Surrogate-model predictions

Task: estimate the ML-r²SCAN+rVV10 result for the CaSnO3 (001) (Pnma)/ZnSnP2 (100) (I-42d) interface.
Answer: work of separation (WoS) 1 J/m2

Task: estimate the ML-r²SCAN+rVV10 result for the SnS2 (0001) (P-3m1)/ZnCl2 (100) (Pna2_1) interface.
Answer: work of separation (WoS) 0.3 J/m2

Q: What does ML-r²SCAN+rVV10 give for Pm-3m LuPd(100) on R-3c GaBO3(10-11) (remark: this method failed a lab check: work of separation)?
A: The work of separation (WoS) is 2.8 J/m2.

Task: estimate the ML-r²SCAN+rVV10 result for the In (110) (I4/mmm)/MoS2 (0001) (R3m) interface (remark: this method failed a lab check: work of separation).
Answer: work of separation (WoS) 0.4 J/m2

Q: What does ML-r²SCAN+rVV10 give for the WB2 (0001) (P6_3/mmc)/Ba4As2O (001) (I4/mmm) interface (remark: this method failed a lab check: work of separation)?
A: The work of separation (WoS) is 1.6 J/m2.

Task: estimate the ML-r²SCAN+rVV10 result for the TiRu (100) (Pm-3m)/SrTiO3 (110) (Pm-3m) interface (remark: this method failed a lab check: work of separation).
Answer: work of separation (WoS) 2.5 J/m2

Q: What does ML-r²SCAN+rVV10 give for the BaTiO3 (11-20) (R3m)/NaLuS2 (0001) (R-3m) interface?
A: The work of separation (WoS) is 0.6 J/m2.

Q: What does ML-r²SCAN+rVV10 give for the Ru (0001) (P6_3/mmc)/Na2PtO2 (011) (Immm) interface (remark: this method failed a lab check: work of separation)?
A: The work of separation (WoS) is 0.9 J/m2.

Q: What does ML-r²SCAN+rVV10 give for F-43m ZnSe(110) on Pm-3m SrZrO3(110)?
A: The work of separation (WoS) is 1.2 J/m2.

Q: What does ML-r²SCAN+rVV10 give for the YPt3 (111) (Pm-3m)/SrMg (100) (Pm-3m) interface?
A: The work of separation (WoS) is 2.8 J/m2.

Q: What does ML-r²SCAN+rVV10 give for Cmcm Y3Ge4(001) on P6/mmm CoSn(10-10)?
A: The work of separation (WoS) is 2.4 J/m2.

Q: What does ML-r²SCAN+rVV10 give for Mg(0001) on MoN-ended MoN(11−20) (δ-MoN structure) (remark: this method has passed no lab check, and failed one on pairs that react)?
A: The interfacial cleavage energy is 2.3 J/m2.

Task: estimate the ML-r²SCAN+rVV10 result for the Ca3SnO (110) (Pm-3m)/CdF2 (110) (Fm-3m) interface.
Answer: work of separation (WoS) 2.3 J/m2

Task: estimate the ML-r²SCAN+rVV10 result for the PbCl2 (001) (Pnma)/ZnTiO3 (0001) (R-3) interface.
Answer: work of separation (WoS) 0.5 J/m2

Q: What does ML-r²SCAN+rVV10 give for the BaTiO3 (100) (Amm2)/SnO (001) (P4/nmm) interface?
A: The work of separation (WoS) is 0.5 J/m2.

Q: What does ML-r²SCAN+rVV10 give for P4/mmm FeNi(100) on Pmc21 AlGaN2(100) [wurtzite (11-20)] (remark: this method failed a lab check: work of separation)?
A: The work of separation (WoS) is 2.3 J/m2.

Task: estimate the ML-r²SCAN+rVV10 result for the LaGa2 (10-12) (P6/mmm)/CdS (110) (F-43m) interface (remark: this method failed a lab check: work of separation).
Answer: work of separation (WoS) 1.7 J/m2

Q: What does ML-r²SCAN+rVV10 give for Fd-3m MgSc2S4(110) on F-43m NbRuSb(110)?
A: The work of separation (WoS) is 1.5 J/m2.

Q: What does ML-r²SCAN+rVV10 give for Zr (0001) on Ni2B (112) (CuAl2 structure) (remark: this method has passed no lab check, and failed one on pairs that react)?
A: The interfacial cleavage energy is 4.8 J/m2.

Task: estimate the ML-r²SCAN+rVV10 result for the InGaN2 (010) (Pmc2_1) [wurtzite (10-10)]/GaN (0001)B (P6_3mc) interface.
Answer: work of separation (WoS) 3 J/m2

Q: What does ML-r²SCAN+rVV10 give for Pb (111) on B-terminated HfB2 (0001) (aluminium diboride structure) (remark: this method has passed no lab check, and failed one on pairs that react)?
A: The interfacial cleavage energy is 2.2 J/m2.

Q: What does ML-r²SCAN+rVV10 give for the NiSi2 (110) (Fm-3m)/TiAl (001) (P4/mmm) interface?
A: The work of separation (WoS) is 4.1 J/m2.

Q: What does ML-r²SCAN+rVV10 give for P4/nmm Ba2OTe(001) on Fm-3m BaO(100)?
A: The work of separation (WoS) is 0.3 J/m2.

Q: What does ML-r²SCAN+rVV10 give for the YF3 (010) (Pnma)/CuI (100) (F-43m) interface?
A: The work of separation (WoS) is 0.2 J/m2.